# Predictions of a model fitted to DFT for materials that may not exist (not calculations)

We ran ML-r2SCAN on tetragonal ZrGd<sub>4</sub>As<sub>5</sub> (space group I4/m) and found that its estimated band gap is 0.00 eV.
We ran ML-r2SCAN+rVV10 on monoclinic Li<sub>5</sub>KSi<sub>4</sub>As<sub>2</sub>O<sub>16</sub> (space group P2<sub>1</sub>) and found that its estimated band gap is 4.75 eV.
When ML phosphorene contacted by CuZn (110) is calculated with ML-r2SCAN+rVV10, the unrelaxed work of separation is 1.00 J/m².
When non-crystalline SiYO<sub>x</sub>N<sub>y</sub> (Si:Y = 78:22, O:N = 60:40) is calculated with ML-r2SCAN (remark: a learned potential made the glass), the estimated gap with tail states is 3.53 eV.
We ran ML-HSE06 on monoclinic Sc<sub>2</sub>YK<sub>9</sub>Te<sub>9</sub> (space group Cm) and found that its estimated band gap is 2.80 eV.
We ran ML-r2SCAN+U on orthorhombic SnMgGeO<sub>4</sub> (space group Pnma) (remark: without LO-TO splitting) and found that its highest zone-center phonon is 827 cm-1.
When triclinic WPbPd<sub>15</sub>N<sub>16</sub>O<sub>10</sub> (space group P-1) is calculated with ML-r2SCAN, quasi-harmonic to first order, the mean linear thermal expansion at 300 K by r2SCAN is 6.5 10⁻⁶/K.
We ran ML-HSEsol on tetragonal NaClF (space group I4/mmm) (remark: without LO-TO splitting) and found that its highest zone-center phonon is 405 cm-1.
When monoclinic Cu<sub>7</sub>Ti<sub>24</sub>LiO<sub>47</sub> (space group C2/m) is calculated with ML-HSE06, the estimated band gap is 0.98 eV.
We ran ML-HSEsol on rhombohedral PaKAs<sub>2</sub> (space group R-3m) and found that its estimated band gap is 1.81 eV.
When non-crystalline Ge<sub>35</sub>Sb<sub>7</sub>Sn<sub>8</sub>Te<sub>50</sub> is calculated with ML-r2SCAN+rVV10 (remark: a learned potential made the glass), the density is 5.69 g/cm³.
We ran ML-r2SCAN+U on Rb3AgAl2O8 (space group P-1) and found that its hole mass is 9.3 m_e.
When non-crystalline Ga<sub>0.49</sub>In<sub>0.29</sub>Sn<sub>0.22</sub>O<sub>1.61</sub> is calculated with ML-r2SCAN+rVV10 (remark: a learned potential made the glass), the Young's modulus is 119 GPa.
When Ni3Fe2CrO7F (space group Imma) is calculated with ML-r2SCAN+U, the estimated band gap is 1.71 eV.
When an InAlAs (In content 6.25%)/AlAsP (P content 25%) heterostructure on a (001) GaAs substrate is calculated with ML-HSE06+SOC (remark: this method failed a lab check), the hole barrier from the first layer into the second is 0.17 eV.
When rubidium diffusion via vacancies in cubic rubidium auride (space group Pm-3m) (path: the easiest) is calculated with ML-HSE06 on a learned potential's paths, the migration barrier is 0.41 eV.
We ran ML-r2SCAN on the (110) face of orthorhombic GaLaCa<sub>2</sub>O<sub>5</sub> (space group Pnma) and found that its surface energy is 1.15 J/m2.
When orthorhombic AuFe<sub>2</sub>Ge (space group Ima2) is calculated with ML-r2SCAN+rVV10, the formation energy is 0.06 eV/atom.
We ran ML-r2SCAN+rVV10 on a-Nb<sub>84</sub>P<sub>16</sub> (remark: a learned potential made the glass) and found that its formation energy is -0.24 eV/atom.
We ran ML-r2SCAN on a single iridium impurity atom in A15 tungsten and found that its heat of solution from its element is -0.27 eV.
We ran ML-r2SCAN on the (112) surface of Zr2GeO6 (space group C2/c) and found that its ionization potential is 7.52 eV.
We ran an ML model of a learned potential on non-crystalline LaAlSiO<sub>x</sub>N<sub>y</sub> (La:Al:Si = 54:26:20, O:N = 79:21) and found that its density is 4.99 g/cm³.
We ran ML-r2SCAN+rVV10 on bilayer CoSe (remark: this method failed a lab check) and found that its work of separation is 0.380 J/m².
We ran ML-r2SCAN on Be2TiO4 (space group Fd-3m) and found that its formation energy is -3.00 eV/atom.
When cubic PuBiCs<sub>2</sub>O<sub>6</sub> (space group Fm-3m) is calculated with ML-r2SCAN+U, the bulk modulus is 101 GPa.
We ran ML-r2SCAN+U on CuGaCrO4 (space group Imma) and found that its bulk modulus is 194 GPa.
When the point defect V<sub>At</sub> in rhombohedral Sn<sub>2</sub>Te<sub>5</sub>Mo<sub>2</sub>At<sub>2</sub> (space group R-3m) is calculated with ML-HSE06 (remark: further charges may be stable), the transition level above valence band (+1/0) is 0.69 eV.
We ran ML-r2SCANh on Ba2Ge3O8 (space group C2/m) and found that its electronic permittivity is 3.40.
We ran ML-r2SCAN on crystalline IrZr in contact with amorphous HfSiO<sub>4</sub>, with 2 O/nm² at the interface (remark: a learned potential made the glass) and found that its unrelaxed work of separation is 2.67 J/m².
We ran ML-r2SCAN on monoclinic ZnSrGe<sub>2</sub>O<sub>6</sub> (space group C2/c) and found that its estimated band gap is 3.24 eV.
When ClO2F (space group Pnma) is calculated with ML-r2SCAN+rVV10, the electron effective mass is 2.48 m_e.
When triclinic TaTiBiO<sub>6</sub> (space group P1) is calculated with ML-r2SCAN, the formation energy is -2.70 eV/atom.